Estimated by a model fitted to DFT

ML-estimated r2SCAN+rVV10 predicts that Pnnm RuSb2(010) on I4/mmm Bi2O2Se(101) has a work of separation of 0.4 J/m2.

ML-estimated r2SCAN+rVV10 gives hexagonal titanium (0001) on tetragonal silver aluminum sulfide (110) (remark: this method failed a lab check: work of separation) a work of separation of 2.7 J/m2.

ML-estimated r2SCAN+rVV10 gives silicon carbide (10−10) (4H type) with a copper (111) overlayer (remark: this method failed its lab check) a work of separation of 2.9 J/m2.

ML-estimated r2SCAN+rVV10 predicts that rhombohedral PdCoO2 (01-15) on hexagonal cadmium sulfide (0001)A (remark: this method failed a lab check: work of separation) has a work of separation of 1.7 J/m2.

ML-estimated r2SCAN+rVV10 gives orthorhombic platinum digermanide (110) on fcc aluminum (100) a work of separation of 1.5 J/m2.

ML-estimated r2SCAN+rVV10 gives orthorhombic Y3Ge5 (011) on cubic aluminum arsenide (100) (remark: this method failed a lab check: work of separation) a work of separation of 1.6 J/m2.

ML-estimated r2SCAN+rVV10 gives tetragonal V3B2 (100) on orthorhombic lanthanum ferrite (100) (remark: this method failed a lab check: work of separation) a work of separation of 3.1 J/m2.

ML-estimated r2SCAN+rVV10 gives baryte-structured barium sulfate (100) with an antimony (0001) overlayer (remark: this method failed a lab check: a work of adhesion's change between two substrates) a work of separation of 0.3 J/m2.